Output of a DFT surrogate for known or invented materials (not calculations).

ML-r2SCAN run on hexagonal CdZr2Ti2Al3 in P6_3/mmc, #194, (0001) surface finished: γ_surf = 1.7 J m⁻²
ML-r2SCAN run on monoclinic GaAu5 in C2/m, #12 finished: shear modulus μ = 18 GPa
ML-r2SCAN+rVV10 with HSE06 band edges run on Cu (110) (Fm-3m) on BaTiO3 (110) (P4mm) (remark: this method failed a lab check) finished: Φ_Bn = 0.0 eV
ML-r2SCAN+rVV10 run on orthorhombic NiAl2S4 in Pccn, #56 finished: effective mass of holes = 1.9 mₑ
ML-r2SCAN run on tetragonal BaAg2Ge2 in I4/mmm, #139 finished: electron-phonon resistivity at 300 K = 17 μΩ·cm
ML-HSE06 run on orthorhombic ordered Hg0.5Zn0.5Te in Pmn2_1, #31 finished: predicted band gap = 0.9 eV
ML-r2SCAN run on InAlAs2 (110) contacted by Pd finished: energy per unit interface area = -1.6 J m⁻²
ML-r2SCAN run on amorphous Sb74Ge20Mg6 oxide (remark: a learned potential made the glass) finished: zero-frequency dielectric constant = 13
ML-r2SCAN run on orthorhombic Ba2AgIn5 in Cmcm, #63 finished: unscreened plasma frequency = 2.6 eV
ML-r2SCAN run on amorphous Ge33Sn9Se58 (remark: a learned potential made the glass) finished: zero-frequency dielectric constant = 18
ML-r2SCAN with HSE06 band edges run on Y2ScZrO5N in P31m, interstitial O, in the growth that favours it most (remark: further charges may be stable) finished: formation energy (E_F = E_g/2) = 2.0 eV
ML-r2SCAN run on tetragonal Nb6Si in I4_1md, #109, (110) surface finished: γ_surf = 2.3 J m⁻²